BaCa2Ta2W3O17 in P21/c
functional: ML-r²SCAN
volume: 13.5 A^3/atom

La3Zn2As3O14 in R-3m
functional: ML-r2SCAN + spin-orbit coupling
spin-splitting energy ΔE (VB): 0.00 meV

La2RhSb in Amm2
functional: ML-r2SCAN+rVV10
reflectivity at the dip wavelength: 43.2 %

Nb2AlZn9Ru in Cmmm
functional: ML-r²SCAN
ε″ (interband, 1 eV): 30.1

Rb2PbZr3O8 in R3m
functional: ML-r²SCAN
me* (∥ ab): 1.49 m_e

RbMgInBr6 in P312
functional: ML-r2SCAN+rVV10
hole DOS mass mdh: 14.5 m_e

YRhIn in Cmcm
functional: ML-r²SCAN
Debye temperature θD: 269 K

SbIr2O7 in Imma
functional: ML-r2SCAN+rVV10
largest atomic magnetic moment: 0.259 Bohr magnetons

NaBiS2 in C2/c, vacancy on the S sublattice (VS), defect formation energy minimized over growth conditions
functional: ML-r2SCAN with HSE06 band edges
remark: further charges may be stable
charge-state 0 formation energy (EF at the VB maximum): 1.03 eV

NdGeBO5 in P21/c
functional: ML-r²SCAN
phonon zero-point energy EZP: 88 meV per atom

Im-3m Nb(111) on Pnma Sb2Se3(100)
functional: ML-r2SCAN+rVV10
d_min (film–substrate): 2.52 Å

Ba3Na2Ag4O6 in I41/amd, (001) slab, from the bulk band edges
functional: ML-r2SCAN+rVV10
electron affinity: 1.64 eV